Surrogate-model predictions

Al₂O₃ (alumina) (space group R3̄c), migration of the Zn interstitial, corundum, q=0 by ML-r2SCAN → migration barrier 1.52 eV
wurtzite aluminum nitride (space group P6₃mc), (Sr_{Al} + V_{N}) complex by estimated HSE06 → binding energy (positive if they attract) (between neutral defects) 5.21 eV